Rough figures, taken from calculations and perturbed at random.

In the approximate r²SCAN+rVV10 description of I41/amd ZrSiO4(100) on P63/mmc WSe2(0001), the interfacial work of separation is about 0.51 J m⁻².
Approximate HSE06 (VASP, on a learned potential's structure, coarse mesh) puts the grain boundary segregation energy per defect for the P-doped Ir Σ11(113) grain boundary (substitution at the loose site) at about -1.62 eV.
In approximate HSE06, the binding energy Eb (> 0 is attractive) for Fermi level in the middle of the gap associated with Mg on Cu's site next to a vacancy of O in Cu2O (Pn-3m) (remark: Mg_Cu–v_O(+1) has rearranged away from the named sites) is about -0.3 eV.
Note on CuGa2 on Si(111) (remark: this method failed its lab check): n-type SBH with approximate r²SCAN with HSE06 band edges is 0.8 eV.
Within the approximate r2SCAN approximation, the segregation energy from bulk In0.5Al0.5As for Mg substituting for Al, Ga or In at the In0.5Al0.5As/In0.5Ga0.5As(001) interface (0.72 x 10^14 cm^-2) takes the value about -0.1 eV.
In the case of In_i diffusion in hexagonal La2O3 (singly positive), the migration energy barrier Em parallel to the (0 0 1) plane from approximate HSE06 is about 0.31 eV.
For the p-type SBH for TiAl3 on AlN(10-10) (remark: this method failed its lab check), the approximate r²SCAN with HSE06 band edges value is 2.7 eV.
Approximate r2SCAN | an interstitial oxygen impurity at the film-substrate interface of GaAs on Ge(001) (0.78 x 10^14 cm^-2) (remark: a nearly equal site gives another shift) | E_seg (from bulk Ge) | 0.0 eV
Approximate r²SCAN+rVV10 puts the interfacial work of separation for P4/mmm TiAl(101) on R-3c AlF3(10-11) (remark: this method failed a lab check: work of separation) at about 1.3 J m⁻².
